Surrogate-model predictions

| crystal | method | remark | result |
|---|---|---|---|
| spinel ZnCr₂O₄(100) on cubic CsBr(100) | ML-r2SCAN+rVV10 | - | separation work 0.95 J/m² |
| Pm-3m PrB6(111) on I-4 Ti3Ge(101) | ML-r2SCAN+rVV10 | - | separation work 2.85 J/m² |
| Ba(110) on CaZrO3(001) (orthorhombic perovskite structure) | ML-r2SCAN+rVV10 | this method failed a lab check: a work of adhesion's change between two substrates | ideal work of separation (W_sep) 0.75 J/m² |
| Fm-3m NiSi2(110) on Fm-3m Au(111) | ML-r2SCAN+rVV10 | - | separation work 2.22 J/m² |
| fcc Cu(100) on orthorhombic GeF₂(100) | ML-r2SCAN+rVV10 | this method failed a lab check: work of separation | separation work 0.7 J/m² |
| P63/mmc Ru(0001) on P-3m1 SrMg2N2(10-11) | ML-r2SCAN+rVV10 | this method failed a lab check: work of separation | separation work 1.63 J/m² |
| P6/mmm NdGa2(10-11) on F-43m CdS(110) | ML-r2SCAN+rVV10 | this method failed a lab check: work of separation | separation work 1.44 J/m² |
| P63/mmc TaS2(0001) on R-3m Bi2Te2S(0001) | ML-r2SCAN+rVV10 | this method failed a lab check: work of separation | separation work 0.3 J/m² |
| hexagonal Ti(0001) on SiO₂(101) (P4₁2₁2) | ML-r2SCAN+rVV10 | this method failed a lab check: work of separation | separation work 3.32 J/m² |
| tetragonal TiGa₃(001) on cubic ZrB₁₂(100) | ML-r2SCAN+rVV10 | - | separation work 3.82 J/m² |
| P63/mmc Zn(0001) on P4132 Nb3Al2C(100) | ML-r2SCAN+rVV10 | - | separation work 2.75 J/m² |
| hexagonal Sc₅Si₃(0001) on cubic CaS(100) | ML-r2SCAN+rVV10 | this method failed a lab check: work of separation | separation work 1.05 J/m² |